Approximate values: calculated results with some random noise added.

If approximate HSE06 is used for the N_{O}–Sn_{Ga} complex in β-Ga2O3, the resulting pairing energy ((N_{O}–Sn_{Ga})^{••} from N_{O}^{•} + Sn_{Ga}^{•}, positive if bound) is -0.4 eV.
The approximate HSE06 functional places the segregation energy E_seg from the Si0.5Ge0.5 interior for C_Ge or C_Si at the Si0.5Ge0.5/Si(110) interface (1.19×10¹⁴ atoms/cm²) (remark: the alloy is an ordered stand-in) at about -0.11 eV.
Within the approximate r2SCAN approximation, the (0/+) thermodynamic transition level above the valence band edge for the Si_{Hf}–Si_{Hf} complex in HfSiO4 (I41/amd) takes the value about 0.23 eV.
Using approximate r2SCAN+rVV10 with HSE06 band edges, we find that the conduction band offset ΔEc (positive if lower in MoSi2N4) for monolayer BiBrTe stacked on monolayer MoSi2N4 is -1.1 eV.
Approximate r2SCAN change in the band discontinuities ΔEv and ΔEc (Al0.25Ga0.75As minus GaAs) for interfacial Sc occupying Al or Ga lattice sites in the Al0.25Ga0.75As/GaAs(001) heterostructure (1.56×10¹⁴ atoms/cm²): about 0.04 eV.
The approximate r2SCAN with HSE06 band edges functional places the electron barrier height for MgB2/β-Ga2O3 (100) (remark: this method failed its lab check) at about 0.46 eV.
